# Approximate values from a learned model for possibly hypothetical materials (not calculations)

[ML-r²SCAN+rVV10] amorphous Sn33In33Fe22Ga12 oxide (remark: a learned potential made the glass): Young's modulus = 115 GPa
[ML-r²SCAN] K6U2MoW3O21 (P2): electron effective mass = 29 electron masses